| formula | symmetry | case | functional | result |
|---|---|---|---|---|
| Rb2Cu3(SeO3)4 | Pnma | (121) surface, from the bulk band edges | ML-HSE06 | ionization potential 7.03 eV |
| Fm-3m CaO(100) on Fm-3m ScN(100) | - | - | ML-r2SCAN+rVV10 with HSE06 band edges | valence offset (film less substrate) -2.08 eV |
| Fe16Zn4Mg3CaO32 | P1, no. 1 | - | ML-r2SCAN+U | estimated band gap 1.99 eV |
| Ga2SiGeRu4 | P4/nmm, no. 129 | - | ML-r2SCAN | plasma frequency 6.04 eV |